Machine-learning estimates, not calculations

Cu (111) [Fm-3m]/Mg2PN3 (100) [Cmc2_1]; ML-estimated r2SCAN+rVV10 (remark: this method failed a lab check: work of separation); interfacial work of separation: 1.3 J m-2
Hf2S (10-12) [P6_3/mmc]/CdSiAs2 (110) [I-42d]; ML-estimated r2SCAN+rVV10 (remark: this method failed a lab check: work of separation); interfacial work of separation: 2.7 J m-2
Pt2Ge (11-21) [P-62m]/Hf2Te (100) [C2/m]; ML-estimated r2SCAN+rVV10; interfacial work of separation: 2.7 J m-2
LaNi2 (111) [Fd-3m]/Ni3B (010) [Pnma]; ML-estimated r2SCAN+rVV10; interfacial work of separation: 3.7 J m-2
Mo2N (100) [I4_1/amd]/HfRu (110) [Pm-3m]; ML-estimated r2SCAN+rVV10; interfacial work of separation: 3.8 J m-2
Au (110) [Fm-3m]/NiS (02-21) [R3m]; ML-estimated r2SCAN+rVV10; interfacial work of separation: 1.4 J m-2
Fm-3m Rh(111) on Fm-3m Pd(111); ML-estimated r2SCAN+rVV10; interfacial work of separation: 4.6 J m-2
LiPd (0001) [P-6m2]/MgPd (111) [Pm-3m]; ML-estimated r2SCAN+rVV10; interfacial work of separation: 2.5 J m-2